Surrogate-model predictions

We ran surrogate HSE on a Be dopant on a Si site complexed with a Sn dopant on a Si site (Be_Si–Sn_Si) in alpha-quartz SiO2 and found that its binding energy (positive if they attract) (Be_Si(+1) + Sn_Si(0) → Be_Si–Sn_Si(+1)) is 0.65 eV. We ran estimated HSE on a Be dopant on an Al site complexed with a Mo dopant on an Al site (Be_Al–Mo_Al) in alpha-Al2O3 (remark: shallow levels aren't counted) and found that its transition level above valence band (-2/-3) is 8.01 eV. When a Mo dopant on a Ga site complexed with a Te dopant on an O site (Mo_Ga–Te_O) in monoclinic Ga2O3 is calculated with ML-estimated HSE (remark: shallow levels aren't counted), the transition level below conduction band (+3/+2) is 2.79 eV. We ran ML-estimated HSE on a F dopant on a N site complexed with Be in an interstitial position (F_N–Be_i) in wurtzite GaN [P6_3mc, No. 186] and found that its binding energy (positive if they attract) (F_N(+2) + Be_i(+2) → F_N–Be_i(+4)) is -1.8 eV. When interstitial Sn (Sn_i) diffusion in rutile TiO2 [P4_2/mnm, No. 136] (2+ charge state) is calculated with ML-estimated r²SCAN, the migration barrier is 1.41 eV. We ran ML-estimated HSE on an As dopant on an Y site complexed with a F dopant on an O site (As_Y–F_O) in cubic Y2O3 [Ia-3, No. 206] (remark: shallow levels aren't counted) and found that its transition level above valence band (-3/-5) is 5.63 eV. We ran ML-predicted HSE on F on C's site next to Sb on Si's site in 4H-SiC [P63mc] and found that its binding energy (positive if they attract) (between neutral defects) is 2.47 eV. We ran surrogate r²SCAN on interstitial I (I_i) diffusion in tetragonal ZrO2 [P4_2/nmc, No. 137] (1+ charge state) and found that its migration barrier is 1.09 eV. We ran ML-estimated HSE on a Na dopant on an In site complexed with a W dopant on an In site (Na_In–W_In) in indium gallium zinc oxide InGaZnO4 [P2/m, No. 10] (chemically ordered alloy) (remark: shallow levels aren't counted) and found that its transition level above valence band (+2/+1) is 0.06 eV. We ran ML-predicted HSE on Cl in an interstitial position complexed with H in an interstitial position (Cl_i–H_i) in c-Si and found that its binding energy (positive if they attract) (between neutral defects) is 2.15 eV. When a N dopant on an O site complexed with a Hf-site vacancy (N_O–V_Hf) in baddeleyite-type HfO2 is calculated with ML-estimated HSE (remark: shallow levels aren't counted), the transition level below conduction band (+4/+3) is 5.42 eV. When a S dopant on an As site complexed with Co in an interstitial position (S_As–Co_i) in zinc-blende AlAs [F-43m, No. 216] is calculated with surrogate HSE (remark: shallow levels aren't counted), the transition level above valence band (+2/+1) is 1.44 eV. We ran estimated HSE on Sr on Ce's site next to a vacancy of Ce in ceria (CeO2) [Fm-3m] (remark: shallow levels aren't counted) and found that its transition level below conduction band (-4/-6) is 1.49 eV. When C migration by the vacancy mechanism in SnO2 [P42/mnm] (rutile, on Sn's site, paired with a vacancy of Sn, charge -4) is calculated with ML-estimated HSE, the migration barrier is 2.76 eV. When O in an interstitial position complexed with a Zn self-interstitial (O_i–Zn_i) in zinc-blende ZnSe [F-43m, No. 216] is calculated with ML-HSE, the binding energy (positive if they attract) (Fermi level at the conduction band's bottom) is 0.36 eV. We ran surrogate HSE on a Mg dopant on a Si site complexed with a S dopant on a Ge site (Mg_Si–S_Ge) in zinc-blende SiGe (chemically ordered alloy) and found that its binding energy (positive if they attract) (Mg_Si(-2) + S_Ge(+2) → Mg_Si–S_Ge(0)) is 2.29 eV. When interstitial Be (Be_i) diffusion in diamond-cubic C [Fd-3m, No. 227] (neutral charge state) is calculated with ML-r²SCAN, the migration barrier is 1.44 eV. We ran ML-estimated HSE on O on N's site next to Zn on B's site in h-BN [P63/mmc] (remark: shallow levels aren't counted) and found that its transition level above valence band (+1/0) is 0.38 eV. We ran ML-predicted HSE on a Te dopant on a Sb site complexed with Mn in an interstitial position (Te_Sb–Mn_i) in GaSb-I (remark: shallow levels aren't counted) and found that its transition level above valence band (+2/+1) is 0.25 eV. When a Lu dopant on a B site complexed with a Na dopant on a B site (Lu_B–Na_B) in cubic BAs is calculated with estimated HSE, the binding energy (positive if they attract) (Lu_B(0) + Na_B(0) → Lu_B–Na_B(0)) is 0.67 eV. When an indium divacancy (V_In–V_In) in bixbyite In2O3 [Ia-3, No. 206] is calculated with surrogate HSE, the binding energy (positive if they attract) (v_In(+1) + v_In(+1) → v_In–v_In(+2)) is 1.19 eV. When a Te dopant on a N site complexed with H in an interstitial position (Te_N–H_i) in β-Si3N4 is calculated with ML-predicted HSE, the binding energy (positive if they attract) (Te_N(+1) + H_i(-1) → Te_N–H_i(0)) is 1.4 eV. When B on Hf's site next to W on Hf's site in HfZrO4 [Pc] (an ordered alloy) is calculated with ML-HSE, the binding energy (positive if they attract) (B_Hf(-1) + W_Hf(+2) → B_Hf–W_Hf(+1)) is 0.97 eV. We ran estimated HSE on a Ti dopant on a Mg site complexed with Fe in an interstitial position (Ti_Mg–Fe_i) in rock-salt MgO (remark: shallow levels aren't counted) and found that its transition level above valence band (+2/+1) is 4.17 eV. When I on N's site next to Y on Al's site in wurtzite AlN [P63mc] is calculated with ML-estimated HSE, the binding energy (positive if they attract) (between neutral defects) is 0.4 eV. We ran surrogate r²SCAN on interstitial P (P_i) diffusion in bulk 2H-MoS2 [P6_3/mmc, No. 194] (1+ charge state) and found that its migration barrier is 0.92 eV. When an As dopant on a Ti site complexed with a B dopant on a Sr site (As_Ti–B_Sr) in antiferrodistortive TiSrO3 is calculated with estimated HSE, the binding energy (positive if they attract) (As_Ti(+1) + B_Sr(+1) → As_Ti–B_Sr(+2)) is 0.24 eV. When a Zn dopant on an In site complexed with Cl in an interstitial position (Zn_In–Cl_i) in ZB InP is calculated with ML-estimated HSE (remark: shallow levels aren't counted), the transition level below conduction band (0/-2) is 0.08 eV. When a C dopant on an O site complexed with a Se dopant on an O site (C_O–Se_O) in hexagonal GeO2 is calculated with estimated HSE (remark: shallow levels aren't counted), the transition level above valence band (+4/+3) is 0.22 eV. We ran surrogate HSE on a C dopant on an O site complexed with a Li dopant on a Zn site (C_O–Li_Zn) in wurtzite ZnO and found that its binding energy (positive if they attract) (Fermi level at the conduction band's bottom) is -0.65 eV. We ran ML-estimated HSE on a Sc dopant on a Sn site complexed with a Si dopant on a Sn site (Sc_Sn–Si_Sn) in α-SnO and found that its binding energy (positive if they attract) (Sc_Sn(-1) + Si_Sn(0) → Sc_Sn–Si_Sn(-1)) is 0.11 eV. We ran surrogate HSE on interstitial Sn (Sn_i) diffusion in rhombohedral TaLiO3 [R3c, No. 161] (4+ charge state) and found that its migration barrier is 3.04 eV.